These calculated values have been blurred a little, so none is exact.

Going by approximate HSE, the metastable (+7/+6) level's depth below the conduction band minimum for a complex of oxygen-site carbon and oxygen-site nitrogen in ordered Hf₀.₅Zr₀.₅O₂ (Pc, ordered arrangement of the alloy atoms) (remark: the host may rearrange around C_O–N_O(+7); C_O–N_O(+7) may not be converged; a level of C_O–N_O may be missing) should be about 3.89 eV.
The predicted metastable (+2/+1) level's depth below the conduction band minimum for a complex of carbon-site chlorine and a nitrogen interstitial in 4H-carborundum (remark: Cl_C–N_i(+2) is lower with its parts further apart), using approximate HSE, is about 1.74 eV.
For a complex of tin-site yttrium and tin-site yttrium in alpha-tin(II) oxide (P4/nmm), the metastable (+1/0) level's depth below the conduction band minimum expected from approximate HSE is -0.1 eV.
Approximate HSE metastable (0/−1) level's depth below the conduction band minimum for a complex of oxygen-site carbon and oxygen-site nitrogen in monoclinic hafnium(IV) oxide (P2₁/c) (remark: a level of C_O–N_O may be missing): 2.6 eV.
[approximate HSE] The metastable (+2/+1) level's depth below the conduction band minimum for a complex of silicon-site phosphorus and silicon-site phosphorus in sinoite (disilicon dinitride oxide) is about 2.66 eV.
For a complex of a tellurium-site vacancy and a tellurium-site vacancy in zinc telluride (remark: v_Te–v_Te can rearrange into a lower defect), the metastable (+2/+1) level's depth below the conduction band minimum expected from approximate HSE is 0.78 eV.
